Machine-learning estimates, not calculations

anatase TiO2, Si_O-V_O complex / ML-estimated HSE06 / energy lowering upon pairing, Si_O(+4) + v_O(+2) → Si_O–v_O(+6): -0.09 eV
ZrSiO4 (space group I41/amd), molybdenum at a zirconium site next to the silicon vacancy / ML-estimated HSE06 (remark: shallow levels aren't counted) / transition level above valence band (+2/+1): 0.95 eV
bixbyite In2O3, Zn_In substitutional defect with the Be-on-In substitution as its nearest neighbour / surrogate HSE06 (remark: shallow levels aren't counted) / location of ε(-1/-2) above the valence band edge: 1.73 eV
wurtzite AlN, Ca_Al-Sn_Al pair / ML-predicted HSE06 / energy lowering upon pairing, Ca_Al(+1) + Sn_Al(+1) → Ca_Al–Sn_Al(+2): -0.2 eV
HfZrO4 (space group Pc), Se_O-Ti_Zr pair, an ordered alloy / estimated HSE06 / binding energy (positive if they attract) (Se_O(0) + Ti_Zr(0) → Se_O–Ti_Zr(0)): 0.68 eV
3C-SiC, O_C-Cu_i complex / ML-predicted HSE06 (remark: shallow levels aren't counted) / +3/+1 charge-state transition energy above the VBM: 0.63 eV
wurtzite ZnO, Ag substituting for Zn and a single Zn vacancy on neighbouring sites / surrogate HSE06 (remark: shallow levels aren't counted) / transition level above valence band (+1/0): 0.39 eV
molybdenite (MoS2) (space group P63/mmc), complex of one Nb atom in place of a host Mo atom and one Nb atom in place of a host Mo atom at nearest-neighbour separation / ML-estimated HSE06 / binding energy associated with Nb_Mo(-1) + Nb_Mo(-1) → Nb_Mo–Nb_Mo(-2): -0.53 eV
zinc-blende GaAs (space group F-43m), nearest-neighbor pair of a Ti_Ga substitution and F on the As site / ML-predicted HSE06 (remark: shallow levels aren't counted) / +2/+1 charge-state transition energy above the VBM: 0.46 eV
β-Ga2O3 (space group C2/m), N_O substitution next to Te at an O site / ML-predicted HSE06 (remark: shallow levels aren't counted) / +2/+1 thermodynamic level (from VBM): 1.5 eV
wurtzite GaN, Mn on Ga's site next to interstitial K / ML-HSE06 / charge-neutral pair binding energy: 2.31 eV
C-type Sc2O3, interstitial Fe atom with the Re-on-Sc substitution as its nearest neighbour / ML-estimated HSE06 (remark: shallow levels aren't counted) / transition level above valence band (-1/-2): 5.25 eV